Surrogate-model predictions

Crystal; Functional; Remark; W_sep [J/m^2]
cubic LaSb(100)/orthorhombic CaPtO₃(001); ML-r²SCAN+rVV10; this method failed a lab check: work of separation; 1.87